A fitted model's guesses (not first-principles results):

With ML-DFT (r2SCAN), we obtain for LaAu3In3 in Pmmn an interband contribution to ε_2 at 2 eV of 20.3.